Estimates, from a fitted model

# ML-estimated high-frequency dielectric constant; ML-estimated volume per atom V₀ [Å³ per atom]; ML-estimated highest phonon frequency [wavenumbers]; ML-estimated rigidity modulus [GPa]
CaNiSe2O6 is 3.4, 13.49, 857, 34.2
Nd2Se2.8S0.2 is 8, 25.8, 234, 32.4
Fe12Mg2Sr2O22 is 4.8, 11.62, 755, 57
BePr2S4 is 6.7, 21.3, 502, 35.6
LuGd3O6 is 3.8, 15.27, 610, 63
Na2Ca(SeO4)2 is 2.7, 13.80, 924, 22.6
BiGd3O6 (C2, no. 5) is 4.5, 15.46, 622, 49.9
Ta6Gd2Sr7O25 is 4.2, 13.81, 850, 71
B2Te3 is 9, 25.2, 807, 15.1
As0.62P0.38 is 13, 21.1, 388, 24.4
Al3AsNa4Se8 is 4.7, 25.4, 414, 11.5
Ba3As4B2 (Pm-3m) is 7.2, 29.3, 895, 19.6
hafnium tetrabromide is 3.7, 32.7, 260, 6.7
SI6 is 6.9, 40.8, 356, 4.84
PF3 (Ama2) is 1.9, 17.52, 894, 3.82
Al2Ca3Sm4Si4O20 is 3.3, 12.01, 986, 70